Estimated by a model fitted to DFT

ML-estimated r2SCAN+rVV10 predicts that Fm-3m NbN (100) on top of P-3m1 SiTe2 (01-11) has a work of separation per unit area of 1.49 J/m^2.

ML-estimated r2SCAN+rVV10 predicts that P4/nmm SnO (001) on top of Pm-3m K3OI (100) has a work of separation per unit area of 0.44 J/m^2.

ML-estimated r2SCAN+rVV10 predicts that P63/mmc Pt2Si3 (10-10) on top of Im-3m Ta (110) has a work of separation per unit area of 3.9 J/m^2.

ML-estimated r2SCAN+rVV10 predicts that Fm-3m Al (110) on top of Cmce CoGe2 (111) has a work of separation per unit area of 2.08 J/m^2.

ML-estimated r2SCAN+rVV10 predicts that Pm-3m Ni3Si(110) on Pm-3m SmRh(111) has a work of separation per unit area of 3.71 J/m^2.

ML-estimated r2SCAN+rVV10 predicts that R-3m LiPb(11-20) on Pnma ScAlO3(110) (remark: this method failed a lab check: work of separation) has a work of separation per unit area of 1.09 J/m^2.

ML-estimated r2SCAN+rVV10 gives P63/mmc Ti (10-10) on top of P21/c Ba2TiO4 (001) (remark: this method failed a lab check: work of separation) a work of separation per unit area of 1.53 J/m^2.

ML-estimated r2SCAN+rVV10 gives Fm-3m Cu (111) on top of R-3m B13C2 (01-12) a work of separation per unit area of 3.47 J/m^2.